A machine-learned model estimated all of the following values to approximate the stated functional; they are not calculations or measurements. Some random noise has been added.

Evaluating the pair binding strength (energy by which the neutral pair lies below its separate neutral constituents) for a pair of adjacent defects in HfZrO4 comprising the Ge_Hf substitutional defect and the F-on-O substitution with ML-HSE06 gives 0.5 eV.
For Li at a site normally held by In with an extra Pd atom between lattice sites as its nearest neighbour in zinc-blende InP, we find the ML-HSE06 binding energy (neutral pair relative to its separate neutral parts, positive if bound) to be 1.62 eV.
The entry for a complex of the vanadium-on-Al substitution and Y on the Al sublattice at nearest-neighbour separation in θ-Al2O3 records the ML-HSE06 pair binding energy (neutral charge states, negative if unbound) as 0.59 eV.
Evaluating the pair binding energy (energy of the isolated neutral defects minus that of the neutral pair) for Se at a site normally held by N with the Mg_B substitutional defect as its nearest neighbour in BN (P63/mmc) with ML-HSE06 gives about 6.31 eV.
In this work, the defect-pair binding energy for a complex of one F atom in place of a host N atom and a single Fe interstitial at nearest-neighbour separation in BN (F-43m) (remark: all defects neutral) at the ML-HSE06 level is 2.41 eV.
Evaluating the pair dissociation energy (energy needed to split the neutral pair into isolated neutral defects) for a pair of adjacent defects in LaAlO3 comprising a single Co interstitial and Al at an interstitial site with ML-HSE06 gives 0.4 eV.
Turning to a complex of the Pd_Ga substitutional defect and an extra Cr atom between lattice sites at nearest-neighbour separation in GaP (F-43m), the ML-HSE06 pair stabilization energy (energy saved by combining two neutral defects into a neutral complex) amounts to 1.54 eV.
If ML-HSE06 is used for the 1NN complex of an extra Cr atom between lattice sites with a single F atom replacing P in zinc-blende GaP, the resulting neutral-state binding energy is about 1.8 eV.
At the ML-HSE06 level, the pair dissociation energy (energy needed to split the neutral pair into isolated neutral defects) for a complex of a single Br atom replacing As and the Ag interstitial at nearest-neighbour separation in GaAs is about 0.6 eV.
When the product of an added Sc atom on top of the layer falling into the W monovacancy in monolayer WSe2 is treated with ML-HSE06, the binding energy (energy released when two neutral defects form a neutral pair) is about 6.1 eV.
For the association energy (energy released on pairing, with all species neutral) for the Ag-on-La substitution and Pd substituting for La on neighbouring sites in hexagonal La2O3, the ML-HSE06 value is about -0.4 eV.
The ML-HSE06 number for the binding energy of GaN (P63mc) containing interstitial Al and one Cr atom in an interstitial position as nearest neighbours (remark: all defects neutral) is 0.7 eV.
For the first-neighbour pair formed by an added C atom on top of the layer and one Mg atom in place of a host Te atom in monolayer MoTe2, the ML-HSE06 pair binding energy (neutral charge states, negative if unbound) is 2.3 eV.
